Estimates for ideal, clean interfaces

Q: What does ML-r2SCAN+rVV10 give for I4/mmm NbPd3(112) on Fd-3m MgCu2(111)?
A: The work of separation is 3.61 J/m2.

Q: What does ML-r2SCAN+rVV10 give for a SrO(100)/LiO(0001) junction?
A: The work of separation is 1.15 J/m2.

Task: estimate the ML-r2SCAN+rVV10 result for Pm-3m LaZn(110) on Pm-3n Mo3Ga(100).
Answer: work of separation 3.14 J/m2

Q: What does ML-r2SCAN+rVV10 give for an Al(111)/RbLaS2(0001) junction (remark: this method failed a lab check: work of separation)?
A: The work of separation is 0.23 J/m2.

Task: estimate the ML-r2SCAN+rVV10 result for a Ni3S2(01-12)/LaRh2(100) junction.
Answer: work of separation 2.97 J/m2

Q: What does ML-r2SCAN+rVV10 give for P-3m1 AgScSe2(10-10) on Fm-3m K2O(111)?
A: The work of separation is 0.42 J/m2.

Task: estimate the ML-r2SCAN+rVV10 result for a CoAl(110)/Bi(01-12) junction.
Answer: work of separation 1.78 J/m2

Task: estimate the ML-r2SCAN+rVV10 result for Im-3m V(100) on C2/m TiO(201).
Answer: work of separation 3.58 J/m2

Q: What does ML-r2SCAN+rVV10 give for a ZrS2(0001)/AlP(111)A junction?
A: The work of separation is 0.38 J/m2.

Q: What does ML-r2SCAN+rVV10 give for a WB(112)/CsH(100) junction (remark: this method failed a lab check: work of separation)?
A: The work of separation is 1.43 J/m2.

Q: What does ML-r2SCAN+rVV10 give for a Nb3Te(110)/Hf5Te4(100) junction?
A: The work of separation is 2.58 J/m2.

Q: What does ML-r2SCAN+rVV10 give for an AgAlSe2(101)/InP(110) junction?
A: The work of separation is 0.6 J/m2.

Task: estimate the ML-r2SCAN+rVV10 result for an Al(111)/NaN3(01-12) junction (remark: this method failed a lab check: work of separation).
Answer: work of separation 0.31 J/m2

Task: estimate the ML-r2SCAN+rVV10 result for an InS(010)/LaCuOS(102) junction.
Answer: work of separation 0.73 J/m2

Task: estimate the ML-r2SCAN+rVV10 result for a NbAu2(10-10)/PdCoO2(0001) junction.
Answer: work of separation 5.5 J/m2

Q: What does ML-r2SCAN+rVV10 give for a Ti6O(0001)/Rb2Se(111) junction (remark: this method failed a lab check: work of separation)?
A: The work of separation is 0.72 J/m2.

Q: What does ML-r2SCAN+rVV10 give for a Ti5Se4(110)/hexagonal MoTe2(0001) junction (remark: this method failed a lab check: work of separation)?
A: The work of separation is 0.42 J/m2.

Task: estimate the ML-r2SCAN+rVV10 result for an YGa2(0001)/V3B4(001) junction.
Answer: work of separation 3.27 J/m2

Q: What does ML-r2SCAN+rVV10 give for a Cu3Al(001)/Nb(100) junction?
A: The work of separation is 3.42 J/m2.

Task: estimate the ML-r2SCAN+rVV10 result for a Hf2Ge(211)/WS2(0001) junction (remark: this method failed a lab check: work of separation).
Answer: work of separation 0.82 J/m2

Q: What does ML-r2SCAN+rVV10 give for a hexagonal C(0001)/TmAu(100) junction?
A: The work of separation is 1.43 J/m2.

Task: estimate the ML-r2SCAN+rVV10 result for a NbIr3(110)/ZrGe2(001) junction.
Answer: work of separation 4.13 J/m2

Q: What does ML-r2SCAN+rVV10 give for a Nb3B4(001)/polar orthorhombic ZrO2(100) junction (remark: this method failed a lab check: work of separation)?
A: The work of separation is 2.5 J/m2.

Task: estimate the ML-r2SCAN+rVV10 result for P-3m1 Ni2In3(01-11) on Cmcm ScGe(010).
Answer: work of separation 1.69 J/m2

Task: estimate the ML-r2SCAN+rVV10 result for a Bi(01-12)/Pt3Si(11-1) junction.
Answer: work of separation 1.94 J/m2

Q: What does ML-r2SCAN+rVV10 give for a Si(100)/ZrS2(0001) junction?
A: The work of separation is 0.61 J/m2.

Task: estimate the ML-r2SCAN+rVV10 result for an IrGe4(0001)/CoSn(0001) junction.
Answer: work of separation 3.21 J/m2

Task: estimate the ML-r2SCAN+rVV10 result for a FeNi3(110)/Pt2Te3(0001) junction.
Answer: work of separation 1.97 J/m2

Q: What does ML-r2SCAN+rVV10 give for I4/mcm Pt3Ge(101) on Aea2 Si2CN4(100) (remark: this method failed a lab check: work of separation)?
A: The work of separation is 1.51 J/m2.

Q: What does ML-r2SCAN+rVV10 give for a Pt2B(0001)/CrB(111) junction?
A: The work of separation is 3.53 J/m2.

Task: estimate the ML-r2SCAN+rVV10 result for a Cu2ZnSiS4(010)/SrMg2As2(0001) junction.
Answer: work of separation 0.67 J/m2

Q: What does ML-r2SCAN+rVV10 give for a FeNi3(111)/Li2CeP2(0001) junction (remark: this method failed a lab check: work of separation)?
A: The work of separation is 2 J/m2.